Approximate values from a learned model for possibly hypothetical materials (not simulated directly).

[ML-r2SCAN] Ta4GeN2 (Cmcm, orthorhombic): R(633 nm) = 59.8 %
[ML-r2SCAN] Ba2Ca3Y5Sn (P-6m2, hexagonal): R(633 nm) = 53.4 %